Surrogate-model predictions

ML-predicted HSE06 predicts that the nearest-neighbour configuration of an interstitial Co atom and F at an interstitial site in monoclinic HfO2 has a binding energy (positive if they attract) (Fermi level at the conduction band's bottom) of 0.21 eV. ML-estimated HSE06 predicts that the Mg_Si-Co_i pair in 4H-SiC has a fixed-charge binding energy for Mg_Si(-1) + Co_i(+1) → Mg_Si–Co_i(0) of 2.14 eV.